Formula  Space group  Method  Remark  Result
tetragonal Nb$_{2}$In$_{5}$ (210) surface  P4/mbm  an ML model of the study of adsorption in HSE06+D4 (starting from r²SCAN's structures)  -  adsorption energy of F by HSE06+D4 -1.74 eV
a-Ga$_{0.24}$Si$_{0.1}$Te$_{0.39}$Se$_{0.27}$  -  ML-HSE06  a learned potential made the glass  estimated gap without tail states 1.84 eV